Surrogate-model predictions for possibly hypothetical materials (not first-principles results)

ML-DFT-r2SCAN predicts that K on ZnS(001) has an interfacial energy γ of -1.68 J/m^2.
ML-DFT-r2SCAN predicts that Zr3Si2 on CdS(0001) has an interfacial energy γ of -0.76 J/m^2.
ML-DFT-r2SCAN gives RuSb on InGaAs2(001) an interfacial energy γ of 0.74 J/m^2.
ML-DFT-r2SCAN predicts that Zr3Cu4Si2 on diamond(001) has an interfacial energy γ of 3.35 J/m^2.